Task: estimate the ML-r2SCAN with HSE06's shift result for amorphous boron niobium potassium silicon oxide (Nb/(B+Nb+K+Si) = 0.22, K/(B+Nb+K+Si) = 0.15, Si/(B+Nb+K+Si) = 0.13) (remark: a learned potential made the glass; this method failed a lab check).
Answer: estimated Tauc-plot optical bandgap 4.7 eV